Estimated by a model fitted to DFT

- P63/mmc Mg(10-11) on Pm-3m TiTc(111): surrogate r2SCAN+rVV10 W_sep 2.62 J m-2
- Sn(101) (I41/amd)/MoGe2(001) (Pnma): surrogate r2SCAN+rVV10 W_sep 2.34 J m-2
- In(110) (I4/mmm)/TmTl(100) (Pm-3m): surrogate r2SCAN+rVV10 W_sep 2.12 J m-2
- TbMg(111) (Pm-3m)/ZrTe(10-10) (P-6m2): surrogate r2SCAN+rVV10 W_sep 1.73 J m-2
- B-terminated AlB2(0001) covered by Pb(001): surrogate r2SCAN+rVV10 (remark: this method has passed no lab check, and failed one on pairs that react) W_sep 1.25 J m-2
- P21/c Pd7Se2(001) on Fm-3m ScB12(110): surrogate r2SCAN+rVV10 W_sep 3.13 J m-2
- BeAl2O4(101) covered by Pt(001): surrogate r2SCAN+rVV10 (remark: this method failed a lab check: a work of adhesion's change between two substrates) W_sep 1.72 J m-2
- TiN(100) (Fm-3m)/Hf2S(10-10) (P63/mmc): surrogate r2SCAN+rVV10 W_sep 0.95 J m-2
- Fddd TiSi2(001) on Fm-3m Cu(110): surrogate r2SCAN+rVV10 W_sep 3.13 J m-2
- Pm-3m ScPt3(100) on I-4 Ni3P(110): surrogate r2SCAN+rVV10 W_sep 3.18 J m-2
- V2C(010) (Pbcn)/NiTiO3(0001) (R-3): surrogate r2SCAN+rVV10 (remark: this method failed a lab check: work of separation) W_sep 2.46 J m-2
- Fm-3m La(100) on Cmcm TaB(010): surrogate r2SCAN+rVV10 W_sep 3.39 J m-2